Approximate values from a learned model for real and hypothetical materials.

According to ML-r2SCAN, Zn6Ho4K6O15 (space group #164) has a static k value of 11.8.

According to ML-r²SCAN and PBEsol+U, CrBe15O16 (space group #8) has a static k value of 8.0.

According to ML-r²SCAN and r²SCAN+rVV10, Rb2CuTaS4 (space group Fddd) has a static k value of 6.48.

At the ML-r2SCAN level, Ni2CuTi3As3 (space group #216) shows a static k value of 29.2.

According to ML-r2SCAN, Li2Ta4O11 (space group R-3c) has a static k value of 52.3.

At the ML-r²SCAN and r²SCAN+rVV10 level, RaTe2 (space group #15) shows a static k value of 13.9.

At the ML-r2SCAN level, Ta2Se9 (space group P-1) shows a static k value of 11.1.

According to ML-r²SCAN+U and HSE06, GaFeMgO4 (space group #74) has a static k value of 12.0.

At the ML-r2SCAN level, AlGa2ScO6 (space group #15) shows a static k value of 11.6.

According to ML-r2SCAN, CsCaH3 (space group Pm-3m) has a static k value of 8.6.

According to ML-r2SCAN, ZrHfF8 (space group #1) has a static k value of 9.6.

According to ML-r²SCAN and r²SCAN+rVV10, Ca(OH)F·2H2O (space group #129) has a static k value of 6.49.

At the ML-HSE06 level, MoO3 (molybdic anhydride) (space group #173) shows a static k value of 14.8.

At the ML-r²SCAN+U and HSE06 level, HgNiTi4O2F14 (space group #3) shows a static k value of 10.5.

According to ML-r2SCAN, Lu4BeZnO8 (space group I-4c2) has a static k value of 16.0.

According to ML-HSEsol, PdLi2K2O4 (space group #12) has a static k value of 9.4.

At the ML-r²SCAN and r²SCAN+rVV10 level, C4Cl4AgF4Gd2NbO (space group Cmce) shows a static k value of 7.1.

At the ML-r2SCAN level, MgCr2O7 (magnesium bichromate) (space group #160) shows a static k value of 5.62.

At the ML-r2SCAN level, Bi5AuSr8 (space group #82) shows a static k value of 21.1.

At the ML-r²SCAN+U, with HSE06's ε∞ level, GaCu2LiSi2O8 (space group #44) shows a static k value of 7.1.

At the ML-r2SCAN level, Li2O (space group Fm-3m) shows a static k value of 7.2.

At the ML-r²SCAN+U and HSE06 level, CaFeCrP2O8 (space group #14) shows a static k value of 8.5.

At the ML-r²SCAN+rVV10 level, TiMgDy2O6 (space group #14) shows a static k value of 22.8.

At the ML-r2SCAN level, AsPO5 (space group #15) shows a static k value of 8.6.